## SrPtIn (Pnma)
ML-r2SCAN+rVV10 results
G: 27.6 GPa